Rough figures, taken from calculations and perturbed at random

Compound & System & Theory & [0 1 0] migration barrier [eV] \\
\hline
orthorhombic yttrium fluoride & migration of the Br interstitial, +1 charge state & approximate DFT (r2SCAN) & 1.53 \\